Machine-learning estimates, not calculations

Calculations on P-3m1 MgO2H2(0001) on Fdd2 PtF4(100) with ML-predicted r2SCAN+rVV10 yield a work of separation of 1 J/m².

Calculations on a Ti(0001)/Rh(100) stack with ML-predicted r2SCAN+rVV10 yield a work of separation of 6.6 J/m².

Calculations on P4/mbm Hf3Ge2(110) on P63/mmc Tm(10-11) with ML-predicted r2SCAN+rVV10 yield a work of separation of 3.3 J/m².

With ML-predicted r2SCAN+rVV10, we obtain for an AuSn(0001)/ZrTe(10-10) stack a work of separation of 1.1 J/m².

With ML-predicted r2SCAN+rVV10, we obtain for Pm-3m NdHg(100) on Fm-3m ThN(110) a work of separation of 2.5 J/m².

Calculations on a SmRh(110)/Tm(0001) stack with ML-predicted r2SCAN+rVV10 yield a work of separation of 2.9 J/m².

Calculations on a TaB2(10-11)/Ni3N(0001) stack with ML-predicted r2SCAN+rVV10 yield a work of separation of 4.2 J/m².

With ML-predicted r2SCAN+rVV10, we obtain for a WC(10-10)/Ta2B(101) stack a work of separation of 4.9 J/m².

With ML-predicted r2SCAN+rVV10, we obtain for a PrPt2(111)/ZrW2(111) stack a work of separation of 4.9 J/m².

Calculations on a Ta5B6(010)/Cr(111) stack with ML-predicted r2SCAN+rVV10 yield a work of separation of 4.9 J/m².

Calculations on a WTe2(001)/SnF3(111) stack with ML-predicted r2SCAN+rVV10 (remark: this method failed a lab check: work of separation) yield a work of separation of 0.2 J/m².

Calculations on a TiTc(100)/Ti8Se3(20-1) stack with ML-predicted r2SCAN+rVV10 yield a work of separation of 5.8 J/m².

Calculations on a HoTe(100)/Nb5N6(0001) stack with ML-predicted r2SCAN+rVV10 yield a work of separation of 1.7 J/m².

With ML-predicted r2SCAN+rVV10, we obtain for a CuTe(001)/CdCl2(0001) stack (remark: this method failed a lab check: work of separation) a work of separation of 0.2 J/m².

With ML-predicted r2SCAN+rVV10, we obtain for a Zr2Si(101)/Ti5Al2C3(0001) stack a work of separation of 3.4 J/m².

Calculations on a Cr3C2(100)/Nb2GaC(0001) stack with ML-predicted r2SCAN+rVV10 yield a work of separation of 5.1 J/m².

Calculations on a RhTe(10-10)/CoPt(101) stack with ML-predicted r2SCAN+rVV10 yield a work of separation of 1.7 J/m².

With ML-predicted r2SCAN+rVV10, we obtain for a PtSb(10-11)/Ni3N(0001) stack a work of separation of 3 J/m².

Calculations on a MoB2(10-11)/ScAl3(100) stack with ML-predicted r2SCAN+rVV10 yield a work of separation of 3.6 J/m².

Calculations on a WC(11-20)/DyH2(110) stack with ML-predicted r2SCAN+rVV10 yield a work of separation of 3 J/m².

With ML-predicted r2SCAN+rVV10, we obtain for a MoP(10-11)/ThSe2(101) stack (remark: this method failed a lab check: work of separation) a work of separation of 1.6 J/m².

Calculations on a TaO2(101)/ScAlN2(010) [wurtzite (10-10)] stack with ML-predicted r2SCAN+rVV10 (remark: this method failed a lab check: work of separation) yield a work of separation of 2.5 J/m².

With ML-predicted r2SCAN+rVV10, we obtain for a GaSe(0001) (P63/mmc)/AlP(111)B stack a work of separation of 0.2 J/m².

With ML-predicted r2SCAN+rVV10, we obtain for a LaOBr(001)/VFeSb(110) stack a work of separation of 0.4 J/m².